Neural-network predictions for possibly hypothetical materials (not first-principles results):

crystal	space group	system	method	valence band maximum below the vacuum level [eV]
PbIF	Pnma	(101) surface	ML-r2SCAN+rVV10	6.33
monoclinic Gd7ScMo12O48(0 1 0) surface	#8	-	ML-r2SCAN+rVV10	7.91